Estimates for ideal, clean interfaces

Compound & Functional & Remark & Result \\
\hline
ErAs(100) (Fm-3m)/PdAs2(110) (Pa-3) junction & estimated r2SCAN+rVV10 & - & work of separation per unit area 1.25 J/m2 \\
YSi2(103) (I4_1/amd)/CuSe2(001) (Pnnm) junction & estimated r2SCAN+rVV10 & - & work of separation per unit area 1.42 J/m2 \\
Tl(0001) on ZrSi2(001) (C49 structure) & estimated r2SCAN+rVV10 & this method has passed no lab check, and failed one on pairs that react & interface separation energy 1.23 J/m2 \\
Cu3Au(111) on BaO(001) (rock salt structure) & estimated r2SCAN+rVV10 & this method failed a lab check: a work of adhesion's change between two substrates & interface separation energy 0.84 J/m2 \\
Nb2C(100) (Pnma)/Mo5Si3(100) (I4/mcm) junction & estimated r2SCAN+rVV10 & - & work of separation per unit area 4.28 J/m2 \\
Fm-3m Cu(110) on P-3m1 CaMg2N2(10-11) & estimated r2SCAN+rVV10 & this method failed a lab check: work of separation & work of separation per unit area 1.78 J/m2 \\
Fm-3m TiC(100) on P4/mmm TiAlN2(110) [rock salt (100)] & estimated r2SCAN+rVV10 & - & work of separation per unit area 4.02 J/m2 \\
YB4(100) (P4/mbm)/Ti2GaC(0001) (P6_3/mmc) junction & estimated r2SCAN+rVV10 & - & work of separation per unit area 3.14 J/m2 \\
RuAl(110) in contact with N-terminated antiperovskite-structured Ti3AlN(001) & estimated r2SCAN+rVV10 & this method has passed no lab check, and failed one on pairs that react & interface separation energy 3.78 J/m2 \\
Pb2OClF(010) (Cmme)/CsGeI3(11-20) (R3m) junction & estimated r2SCAN+rVV10 & - & work of separation per unit area 0.25 J/m2 \\
P63/mmc Ti(10-10) on P-3m1 SrMg2Bi2(10-11) & estimated r2SCAN+rVV10 & this method failed a lab check: work of separation & work of separation per unit area 1.64 J/m2 \\
P-4m2 Ga2AsP(001) [zincblende (100)] on P-3m1 BaMg2As2(0001) & estimated r2SCAN+rVV10 & - & work of separation per unit area 1.11 J/m2 \\